These notes report only estimates from a machine-learned model of what the named methods would give, not calculations or measurements. Some random noise has been added.

We consider a substitutional Si atom placed at the Zr₂Si-on-Ge (001) interface (remark: an idealized interface), for which the ML-predicted r2SCAN dopant segregation energy is -0.3 eV.
Checked the ML-predicted r2SCAN segregation energy for substitutional Be on the Si site at the boundary between Si (111) and a film of Ir₂Si (Co2Si type) (remark: an idealized interface) and got -1.78 eV.
The ML-predicted r2SCAN prediction for the segregation energy (final minus initial energy as the dopant leaves the semiconductor interior for the best interface site) of an interstitial N atom at the plane of contact between Cd and Si (110) (remark: an idealized interface) is -1.57 eV.
Our ML-predicted r2SCAN estimate of the interface segregation energy (lowest-energy interface site minus semiconductor bulk site) for an interface between AuZn (relaxed from COD 1510322) and Si (110) containing the N_i defect (remark: an idealized interface) is about -1.3 eV.
With exchange and correlation described by ML-predicted r2SCAN, the segregation energy per dopant atom for substitutional C at the Al (fcc)/Ge (001) interface (remark: an idealized interface) is -2.0 eV.
For In at a site normally held by Si at the YIn₃ (relaxed from COD 1539399)/Si (001) interface (remark: an idealized interface), we find the ML-predicted r2SCAN interface segregation energy to be -2.1 eV.
Entry for the Mg-on-Si substitution at the boundary between Si (001) and a film of amorphous Al₂Ti₂O₇ (remark: an idealized interface; a learned potential made the glass): ML-predicted r2SCAN interface segregation energy (referenced to the dopant inside the semiconductor, negative if the best interface site attracts it) = about -2.8 eV.
Evaluating the dopant segregation energy (best interface site relative to the semiconductor interior, negative if the interface is preferred) for an extra Cu atom between lattice sites at the junction of BaGe₆ (relaxed from COD 4341768) and Si (001) (remark: an idealized interface) with ML-predicted r2SCAN gives -1.8 eV.
We consider the C interstitial at the interface that SiGe (001) forms with Nb₅Si₃ (remark: an idealized interface), for which the ML-predicted r2SCAN segregation energy (dopant energy at the best interface site minus that inside the semiconductor) is -3.1 eV.
At the ML-predicted r2SCAN level, the bulk-to-interface segregation energy for a single Sb atom replacing Ge at an interface site in the Ru/Ge (111) stack (remark: an idealized interface) is -1.2 eV.
For Sb on the Si sublattice at the plane of contact between CoSi₂ (fluorite type) and Si (111) (remark: an idealized interface), ML-predicted r2SCAN gives the solute segregation energy (energy with the dopant at its preferred interface site less that with it in the semiconductor) as -1.06 eV.
